| Compound | Symmetry | Theory | Result |
|---|---|---|---|
| PbTi₃O₇ (001) [P2₁/m]/B₄C (010) [Cm] heterojunction | - | ML-r2SCAN+rVV10 with HSE06 band edges | valence band discontinuity ΔE_v (positive if higher in PbTi₃O₇) -1.21 eV |
| Rb₂Si₄Ge₂TeSe₈(100) slab | I4̄2m | ML-r2SCAN+rVV10 | surface formation energy 0.27 J/m^2 |